Output of a DFT surrogate for materials that may not exist (not calculations)

[ML-r²SCAN] La3YCu2Ag6 [P63/mmc]: characteristic Debye temperature Θ = 189 K
[ML-r²SCAN] Sc8AsP4Se3 [R-3m]: characteristic Debye temperature Θ = 484 K
[ML-r²SCAN] Y3AsBi [Cmcm]: characteristic Debye temperature Θ = 265 K
[ML-r2SCAN+rVV10] BaCa2Te2S [P-3m1]: characteristic Debye temperature Θ = 263 K
[ML-r²SCAN] SrSmAu2 [Amm2]: characteristic Debye temperature Θ = 162 K
[ML-r²SCAN] Mn2AuAg [P4/mmm]: characteristic Debye temperature Θ = 253 K
[ML-r²SCAN] Y2Ni2Ca3 [Cmcm]: characteristic Debye temperature Θ = 236 K
[ML-r²SCAN] HfMgPd4Ga2 [R-3m]: characteristic Debye temperature Θ = 248 K
[ML-r²SCAN] SrFeAsF [P4/nmm]: characteristic Debye temperature Θ = 346 K
[ML-r²SCAN] In7GaO12 [C2/c]: characteristic Debye temperature Θ = 444 K
[ML-r²SCAN] BiTe7Pd16Se4 [C2/m]: characteristic Debye temperature Θ = 205 K
[ML-r²SCAN] GePdPtS [P4mm]: characteristic Debye temperature Θ = 269 K
[ML-r²SCAN] Ta3Ir2PtAl2Sb [P-4m2]: characteristic Debye temperature Θ = 331 K
[ML-r²SCAN] ZnMgCuIn2 [P4/mmm]: characteristic Debye temperature Θ = 230 K
[ML-r²SCAN] AgAuIr [I4mm]: characteristic Debye temperature Θ = 219 K
[ML-r²SCAN] BaSrMg2Ga2F14 [P-3]: characteristic Debye temperature Θ = 416 K
[ML-r²SCAN] Dy3FeAlSe7 [P63]: characteristic Debye temperature Θ = 243 K
[ML-r²SCAN] Ca2Ga3Ni2 [Cmmm]: characteristic Debye temperature Θ = 334 K
[ML-r²SCAN] La2Co13Cu2Ni2As6 [I-42m]: characteristic Debye temperature Θ = 388 K
[ML-r²SCAN] Ba3ScNi32P20 [P-3m1]: characteristic Debye temperature Θ = 416 K
[ML-r²SCAN] Y5Sc3Nb3Ag [Fm-3m]: characteristic Debye temperature Θ = 239 K
[ML-r²SCAN] Ga2Co3Sc3 [Pmmm]: characteristic Debye temperature Θ = 414 K
[ML-r²SCAN] ThGa2 [P4/nmm]: characteristic Debye temperature Θ = 296 K
[ML-r²SCAN] Sc2RhNiIn4 [Amm2]: characteristic Debye temperature Θ = 266 K
[ML-r²SCAN] Sc2Pd4AsCu [Amm2]: characteristic Debye temperature Θ = 298 K
[ML-r²SCAN] ScIrSi [P213]: characteristic Debye temperature Θ = 273 K
[ML-r²SCAN] ZnGaAsS [R3m]: characteristic Debye temperature Θ = 355 K
[ML-r²SCAN] OsRuV2 [P4/mmm]: characteristic Debye temperature Θ = 455 K
[ML-r²SCAN] Fe2NiPd12Au [P2/m]: characteristic Debye temperature Θ = 310 K
[ML-r²SCAN] La3Ag2Al9 [Immm]: characteristic Debye temperature Θ = 383 K
[ML-r²SCAN] Nd4Hf6Mg7Ge9 [I4/mmm]: characteristic Debye temperature Θ = 335 K
[ML-r2SCAN+rVV10] C10H10Cl2N2 [P-1]: characteristic Debye temperature Θ = 288 K